Surrogate-model predictions

formula; space group; system; functional; remark; result
tetragonal ZrO2; -; interstitial W diffusion, +6 charge state; ML-r2SCAN; -; migration barrier 2.85 eV
ferroelectric orthorhombic HfO2; -; Na-Na pair (Na_{i}–Na_{i}); surrogate HSE06; shallow levels aren't counted; transition level ε(0/2−) measured from the VBM 5.73 eV
alpha-quartz SiO2; -; Ge-P pair (Ge_{Si}–P_{O}); surrogate HSE06; shallow levels aren't counted; transition level ε(4+/3+) measured from the VBM 0.08 eV
zinc-blende GaAs; F-43m; As-vacancy pair (As_{Ga}–v_{Ga}); ML-estimated HSE06; shallow levels aren't counted; transition level ε(−/2−) measured down from the CBM 0.16 eV
β-Ga2O3; C2/m; Se on O's site next to Te on O's site; ML-predicted HSE06; shallow levels aren't counted; transition level ε(6+/4+) measured down from the CBM 3.63 eV
bixbyite In2O3; -; interstitial Fe diffusion, +1 charge state; estimated r2SCAN; -; migration barrier 0.67 eV
alpha-Al2O3; R-3c; Ca on Al's site next to Ga on O's site; estimated HSE06; -; E_bind for (Ca_{Al}–Ga_{O})^{••} formed from Ca_{Al}′ + Ga_{O}^{•••} (> 0 is attractive) 2.41 eV
fluorite-type CaF2; -; interstitial Hf diffusion, neutral; estimated r2SCAN; -; migration barrier 1.34 eV
ordered Hf0.5Zr0.5O2; Pc; Sr-vacancy pair (Sr_{Hf}–v_{Zr}), an ordered alloy; ML-estimated HSE06; shallow levels aren't counted; transition level ε(0/2−) measured from the VBM 1.47 eV
anatase TiO2; I41/amd; Cl-In pair (Cl_{O}–In_{Ti}); estimated HSE06; -; E_bind for neutral defects (> 0 is attractive) 3.13 eV
bulk 2H-WS2; -; interstitial P diffusion, -1 charge state; ML-estimated HSE06; -; migration barrier 1 eV
diamond-cubic Ge; Fd-3m; Bi-Be pair (Bi_{Ge}–Be_{i}); surrogate HSE06; -; E_bind for Fermi level at the conduction band minimum (> 0 is attractive) 0.44 eV
cubic diamond (C); -; C-Fe pair (C_{i}–Fe_{i}); ML-HSE06; shallow levels aren't counted; transition level ε(+/0) measured from the VBM 2.64 eV
zinc-blende SiGe; F-43m; Cr on Ge's site next to In on Ge's site, an ordered alloy; ML-predicted HSE06; shallow levels aren't counted; transition level ε(+/−) measured from the VBM 0.35 eV
diamond cubic Si; Fd-3m; Se-H pair (Se_{Si}–H_{i}); surrogate HSE06; -; E_bind for neutral defects (> 0 is attractive) 1.68 eV
rock-salt MgO; -; Al-As pair (Al_{Mg}–As_{Mg}); ML-estimated HSE06; -; E_bind for (Al_{Mg}–As_{Mg})^{••••} formed from Al_{Mg}^{•} + As_{Mg}^{•••} (> 0 is attractive) -0.91 eV